Estimated by a model fitted to DFT

ML-estimated r2SCAN+rVV10 run on Ag(001) on SiC(11−20) (4H structure) (remark: this method failed its lab check) finished: ideal work of separation = 1.9 J/m^2
ML-estimated r2SCAN+rVV10 run on hexagonal CuS(0001) grown on Co2Si-type Ni2Ge(100) finished: ideal work of separation = 1.8 J/m^2
ML-estimated r2SCAN+rVV10 run on orthorhombic WP2(010) grown on rhombohedral RbErS2(10-11) (remark: this method failed a lab check: work of separation) finished: ideal work of separation = 0.6 J/m^2
ML-estimated r2SCAN+rVV10 run on hexagonal LiPd(0001) grown on Mn5Si3-type Ti5Si3(0001) finished: ideal work of separation = 3.8 J/m^2